Estimates for ideal, clean interfaces

Task: estimate the ML-predicted r²SCAN+rVV10 result for cubic La(100)/orthorhombic YGe3(010).
Answer: W_sep 2.86 J/m²

Task: estimate the ML-predicted r²SCAN+rVV10 result for P4/mbm V3B2(110) on I4/mmm MoSi2(110).
Answer: W_sep 4.76 J/m²

Task: estimate the ML-predicted r²SCAN+rVV10 result for P63/mmc Cr2AlC(0001) on Fm-3m ZrB12(111).
Answer: W_sep 6.38 J/m²

Task: estimate the ML-predicted r²SCAN+rVV10 result for cubic SrTl(100)/cubic BaS(100) (remark: this method failed a lab check: work of separation).
Answer: W_sep 0.56 J/m²

Q: What does ML-predicted r²SCAN+rVV10 give for rhombohedral Bi3Se4(0001)/rhombohedral Sb2TeSe2(0001) (remark: this method failed a lab check: work of separation)?
A: The W_sep is 0.3 J/m².

Task: estimate the ML-predicted r²SCAN+rVV10 result for cubic PaIr3(110)/hexagonal Co(10-10).
Answer: W_sep 4.64 J/m²

Task: estimate the ML-predicted r²SCAN+rVV10 result for cubic K2SiF6(110)/cubic AlP(100).
Answer: W_sep 0.51 J/m²

Task: estimate the ML-predicted r²SCAN+rVV10 result for rhombohedral TeO3(01-12)/rhombohedral Cr2O3(01-12).
Answer: W_sep 2.12 J/m²

Task: estimate the ML-predicted r²SCAN+rVV10 result for cubic ZrB12(110)/hexagonal NbSe2(0001).
Answer: W_sep 1.62 J/m²

Q: What does ML-predicted r²SCAN+rVV10 give for tetragonal RuO2(110)/tetragonal YSi2(001)?
A: The W_sep is 3.15 J/m².

Q: What does ML-predicted r²SCAN+rVV10 give for Fm-3m TaN(100) on Pnma Cr3C2(001)?
A: The W_sep is 3.64 J/m².

Task: estimate the ML-predicted r²SCAN+rVV10 result for cubic NdCd(110)/hexagonal LaZn5(0001).
Answer: W_sep 2.27 J/m²

Task: estimate the ML-predicted r²SCAN+rVV10 result for orthorhombic NiSi(001)/cubic Si(100) (remark: this method failed a lab check: work of separation).
Answer: W_sep 2.34 J/m²

Task: estimate the ML-predicted r²SCAN+rVV10 result for cubic ZrN(100)/cubic CdS(110) (remark: this method failed a lab check: work of separation).
Answer: W_sep 0.99 J/m²

Q: What does ML-predicted r²SCAN+rVV10 give for hexagonal YCu5(10-10)/orthorhombic Cu3Al(001)?
A: The W_sep is 2.99 J/m².

Task: estimate the ML-predicted r²SCAN+rVV10 result for rhombohedral Ba2BiSbO6(01-12)/orthorhombic PdSe2(001).
Answer: W_sep 0.56 J/m²